Properties predicted by machine learning for real and hypothetical materials.

| Formula | Symmetry | Theory | Spectral width of the indefinite-permittivity range [eV] |
|---|---|---|---|
| MnAl3GePd3Rh2 | #9 | ML-r2SCAN | 0.00 |